Estimates, from a fitted model

For each compound: ML-estimated C33 [GPa]; ML-estimated formation enthalpy [eV atom⁻¹]; ML-estimated atomic volume Ω [Å³]; ML-estimated highest Raman-active frequency [cm⁻¹]; ML-estimated shear modulus [GPa]
HoMn$_{2}$NO$_{2}$ is 250 -2.1 12.35 618 71
Mg$_{2}$SiO$_{3.96}$I$_{0.04}$ is 320 -3.2 10.28 972 90
Co$_{4}$Mn is 260 -0.07 11.67 279 80
iron trialuminide is 170 -0.28 14.74 429 77
Ba2CdRuO5 is 170 -2.1 15.39 702 44
KAs(HS$_{2}$)$_{2}$ is 21 -0.48 21.5 1481 7.2
CdBrF [P4/nmm] is 43 -1.7 20.2 311 17
Fe3.3Sn0.94As0.06 is 220 -0.02 13.70 278 50
ErAgBr$_{4}$ is 41 -1.6 29.7 191 9
SbP is 45 -0.04 23.9 307 28
TePdSe$_{3}$ is 60 -0.19 23.9 245 16
Ta$_{2}$N$_{0.8514}$P$_{0.0086}$ is 506 -0.9 13.47 627 150